Approximate values: calculated results with some random noise added.

Approximate r2SCAN meta-GGA puts the segregation energy from bulk Si for a substitutional Pb impurity (Ge or Si site) at the Si0.5Ge0.5-on-Si(001) interface (sheet concentration of 1.69×10¹⁴ atoms/cm²) (remark: the alloy is an ordered stand-in) at -0.03 eV.
Applied to Ge on (110) Si with B substitution for either Ge or Si at the interface (sheet concentration of 1.59×10¹⁴ atoms/cm²), approximate r2SCAN meta-GGA gives the segregation energy from bulk Si as about -0.45 eV.
Approximate r2SCAN meta-GGA predicts the impurity segregation energy (interface minus bulk In0.5Ga0.5As) for Sn in place of Al, Ga or In at the interface of In0.5Al0.5As on In0.5Ga0.5As(001) (1.44×10¹⁴ per cm²) to be about 0.04 eV.
Approximate HSE06 hybrid DFT metastable E_CBM - E(−1/−2) for an Al–C defect pair (Al_{Hf}–C_{O}) in ordered Hf0.5Zr0.5O2 (Pc, ordered alloy): 2.4 eV.
For an As–H defect pair (As_{Ge}–H_{i}) in tetragonal germanium oxide, the pairing energy (neutral pair from neutral constituents, positive if bound) at the approximate HSE06 hybrid DFT level of theory is 1.0 eV.
[approximate r2SCAN meta-GGA] The migration energy in the (0 0 1) plane for diffusion of interstitial Hf in rhombohedral yttrium oxide fluoride (q=+2, unpaired electrons: 2) (remark: If the spin changes on the way, to 0 unpaired electrons, the barrier in r2SCAN could be as low as 3.91 eV) is 4.01 eV.
